Estimates, from a fitted model

# ML-estimated mean atomic volume [Å³]; ML-estimated Debye temperature [K]
Dy2SiAg6SO11: 13.89, 270
MnTm8H13C3O3: 10.59, 360
Pnma Cd2H9C6BrN12: 11.92, 260
CuC0.96S0.99N0.99I0.04: 17.28, 260
Rb2GeBr4: 36.6, 130
BiPO3: 15.08, 270
K2LiVTe4: 33.9, 130
La0.08Gd1.92O3: 15.80, 370
Ca2Re2O7: 12.01, 480
Gd2Zn6Ge1.2As1.8: 18.89, 290
FeNb4HO12: 11.47, 480
Mo0.86Ta0.14S2: 17.72, 310
P21/c K2Zn2O3: 15.78, 340
LiCr5Se8: 19.89, 270
Ba3Bi6MgSe13: 29.4, 180
Ca6PtSe11: 25.0, 230
AlH10Ti4F3O: 8.33, 560
CuSn8Mo3: 20.5, 290
CsDyO2: 18.56, 300
SFe(CeO3)2: 13.57, 370
P42/mmc SnPbF6: 13.96, 240
Ca3CuH3Br2N2: 16.87, 300
CsBeVO4: 16.08, 340
CuH8C2N4Cl2O2: 10.63, 300